Rough figures, taken from calculations and perturbed at random.

With exchange and correlation described by approximate r2SCAN+rVV10 with HSE06 band edges, the conduction band discontinuity ΔEc (positive if higher in Ba2PbO4) for a film of Ba2PbO4(110) on CdTe(110) is about -0.69 eV.
For a system consisting of a Hf2Ga3/AlN(000-1) Schottky junction (remark: this method failed its lab check), the approximate r2SCAN with HSE06 band edges p-type Schottky barrier height is about 2.91 eV.
Next is substitutional In on Si site 1 of plane 3, with 4 Si nearest neighbors, in sample 3 of an amorphous Ti0.50Si0.50 contact to Si, where approximate r2SCAN (VASP, relaxed) puts the segregation energy ΔE_seg vs. bulk at about -1.14 eV.
System: the V_Al–H_i complex in theta-aluminum oxide (remark: v_Al–H_i(-4) may not be converged); functional: approximate HSE06; metastable (3-/4-) defect level below the bottom of the conduction band: about 2.55 eV.
Within approximate r²SCAN, the relative energy (Ga site in bulk-like Al0.5Ga0.5As vs. main interface site) for Sn in place of Al or Ga at the interface of Al0.5Ga0.5As on GaAs(001) (1.56×10¹⁴ per cm²) comes to 0.0 eV.
Approximate HSE06 predicts the complex binding energy (> 0 is attractive) for neutral pair from neutral constituents for the La_Al–H_i complex in corundum (aluminum oxide) to be -0.1 eV.
According to approximate HSE06 (VASP, unrelaxed, spin orbit: False), the segregation energy ΔE_seg vs. bulk for In_Ge at the a-Ti0.50(Si,Ge)0.50/Si0.5Ge0.5 contact (plane 3, site 3, 2 Ge + 2 Si neighbours, sample 10) equals about -0.8 eV.
[approximate HSE06] The complex binding energy (> 0 is attractive) for neutral pair from neutral constituents for the B_Si–K_i complex in low quartz (silicon dioxide) is 6.58 eV.
Modelling a VNi2Ga/SiGe(110) Schottky junction (remark: this method failed its lab check) with approximate r2SCAN with HSE06 band edges, one finds that the p-type Schottky barrier height is about -0.1 eV.
For the interface segregation energy with respect to a bulk-like site in AlAs of B_Al or B_Ga at the AlAs/GaAs(001) interface (sheet concentration of 1.56×10¹⁴ atoms/cm²), approximate r²SCAN yields about -0.1 eV.
Next is Pt on SiGe(001) (remark: this method failed a lab check: a barrier's change between two contacts on one III–V crystal; this method failed a lab check: a barrier's change between two nitrides or other such compounds on Si or Ge), where approximate r2SCAN with HSE06 band edges puts the n-type Schottky barrier height at 0.7 eV.
Within approximate r²SCAN, the Em in the (0 0 1) plane for Si migration by the interstitial mechanism in BeO (P63mc, wurtzite, charge 0) (remark: The test that the top is a first-order saddle didn't settle) comes to about 0.85 eV.
For Au diffusing interstitially in ordered zinc-blende Si0.5Ge0.5 (No. 216, 1+ charge state), we find the approximate r²SCAN three-dimensional migration energy to be about 0.16 eV.
Turning to PtTeS on GaSe (remark: this method failed a lab check: barrier for holes), the approximate r2SCAN+rVV10 with HSE06 band edges valence band discontinuity ΔEv (positive if higher in GaSe) amounts to 0.2 eV.
